CaY6TiPt8(110) surface (space group P4mm)
functional: ML-r2SCAN meta-GGA
workfunction: 3.26 eV

CaPdMg3(011) surface (space group Cmcm)
functional: ML-DFT (PBEsol)
workfunction: 3.28 eV

NTe2O7(011) surface (space group Pnma)
functional: ML-r²SCAN+rVV10
workfunction: 6.50 eV

Ba2Cu2Ga(10-11) surface (space group R-3m)
functional: ML-r2SCAN meta-GGA
workfunction: 2.43 eV